{"compound": "SiAs2Se4", "space_group": "Pccm", "system": "(121) face", "method": "ML-RPBE", "C adsorption energy (RPBE) [eV]": 4.1}